## Cs3Ag3As2 (R-3m), cesium self-interstitial
ML-r²SCAN+rVV10 with HSE06 band edges results
remark: further charges may be stable
(+1/0) thermodynamic transition level above the valence band edge: 1.82 eV